Surrogate-model predictions

Within surrogate HSE06, the 1NN complex of interstitial O with Al substituting for Hf in monoclinic HfO2 is found to have a pair binding energy (Al_Hf(0) + O_i(+2) → Al_Hf–O_i(+2)) of 1.24 eV.